Formula	Space group	Theory	Remark	Result
Pd3Au2	I4/mmm	ML-DFT-r2SCAN	-	intensity reflection coefficient at 650 nm 67 %
Mg4(OH)S3Br	P21/m	ML-HSE06+D3	-	estimated E_g^SOC 4.4 eV
BaHgB2O5	P21/c	ML-DFT-r2SCAN	-	energy spacing of the two uppermost valence bands 0.00 eV
film of hexagonal AlN(10-10) on tetragonal Ca3BN3(110)	-	ML-r²SCAN+rVV10 with HSE06 band edges	-	conduction band discontinuity ΔE_c (positive if higher in the film) 2.6 eV
film of orthorhombic NiFe2O4(100) [spinel (110)] on monoclinic HfSe3(001)	-	ML-r²SCAN+rVV10 with HSE06 band edges	-	conduction band discontinuity ΔE_c (positive if higher in the film) 0.8 eV
Sc7Ir3	C2/m	ML-DFT-r2SCAN	probably metallic, and in good metals electrons carry most of the heat	amorphous limit of the lattice thermal conductivity 0.60 W m⁻¹ K⁻¹
In6Cu5Li	Cmmm	ML-DFT-r2SCAN	-	intensity reflection coefficient at 633 nm 77 %
CsZnInI4	P21/m	ML-r²SCAN+rVV10	-	formation energy E_f calculated with spin–orbit coupling (SOC) -0.9 eV atom⁻¹
Ba5O4Te	Cmmm	ML-r²SCAN with spin–orbit coupling	-	r2SCAN-calculated gap including spin-orbit effects 1.9 eV
Ag3O(CO2)	I4cm	ML-r²SCAN shifted to the HSE06 gap	-	long-wavelength refractive index 2.3
Ag2Au7Ge2	Immm	ML-DFT-r2SCAN	-	electronic density of states at the Fermi level N(E_F) 0.29 per eV per atom
ZnCuF4	Cmmm	ML-DFT-HSE06	-	reflectance in the transparent region below the gap 0.044
BaSc3	P-6m2	ML-DFT-r2SCAN	-	lowest principal unscreened plasma frequency 1.2 eV
YScHfAg	F-43m	ML-DFT-r2SCAN	-	wavelength of the dip in reflectivity 473 nm
Be4CdTe3O2	C222	ML-r²SCAN+rVV10	-	estimated min. direct gap 1.8 eV
Y2ZnRu	Pbam	ML-DFT-r2SCAN	-	Poisson's ratio (μ) 0.31
Lu6W2SbSe3	C2/m	ML-r²SCAN+rVV10	-	Im ε_inter at ħω = 2 eV 12
YGeO3(NO3)	Cmce	ML-r²SCAN+rVV10	-	estimated V(∂E_g^dir/∂V) -0.1 eV
Co3Pt	Pmmn	ML-DFT-r2SCAN	-	longitudinal sound velocity v_L 5.2 km/s
Pd2RhSn	P4/mmm	ML-DFT-r2SCAN	-	minimum plasma frequency 3.9 eV
TiSe/InGaP2(001) metal-semiconductor junction	-	ML-r²SCAN with HSE06 band edges	this method failed a lab check	Φ_Bp 0.8 eV
LaZnO2	Amm2	ML-DFT-r2SCAN	-	E_coh 5.4 eV atom⁻¹
AlSi2P	Pmm2	ML-DFT-r2SCAN	-	ρ 2.3 g cm⁻³
Lu2Zn2In	P4/mbm	ML-DFT-r2SCAN	-	lowest principal unscreened plasma frequency 3.6 eV